Surrogate-model predictions for real and hypothetical materials (not simulated directly)

formula  space group  functional  density of states effective mass of holes [m_0]
LiPTeO5  P-1  ML-r2SCAN meta-GGA  4
Ta2OTe4Cl10  P-1  ML-r2SCAN+rVV10  4
Co2Ga2ZnBaO8  Cm, #8  ML-r2SCAN+U  7
Mn16H13BrO2  P2_1, #4  ML-r2SCAN+rVV10  7
Zn2AsCl2  C2/m, #12  ML-r2SCAN+rVV10  1.4
TiCoSr3O6  C2/c, #15  ML-r2SCAN+U  11
C6H2ZnN2O4  P2_1/c, #14  ML-r2SCAN+rVV10  10
Sn2Ca3O7  Pbam, #55  ML-r2SCAN meta-GGA  7
CaSr2BaSeSF4  P2/c, #13  ML-r2SCAN meta-GGA  3.9
Cu2EuGdO4  P-3m1, #164  ML-r2SCAN meta-GGA  9
Sr3VO5  Imma  ML-r2SCAN+U  11
TlNa2At3  Pmc2_1, #26  ML-r2SCAN+rVV10  1.5
FeAl3Ti2O10  P21  ML-r2SCAN+U  6
VFeS3  P1, #1  ML-r2SCAN+rVV10  4
Gd2Rb2CsCl9  P-3m1, #164  ML-r2SCAN+rVV10  5
C9H14N4O4  P2_1, #4  ML-r2SCAN+rVV10  9